crystal  space group  system  functional  result
monoclinic CaAsP (001)  Cc  -  ML-RPBE  adsorption energy of atomic hydrogen at the GGA-RPBE level 0.1 eV
WIr2  Cmcm  (001) surface  ML-RPBE  adsorption energy of atomic nitrogen at the GGA-RPBE level -0.7 eV